| crystal | symmetry | functional | conduction-electron spin splitting [meV] |
|---|---|---|---|
| Sr4B4SbNO7 | Cmm2, #35 | ML-r2SCAN + SOC | 0.0 |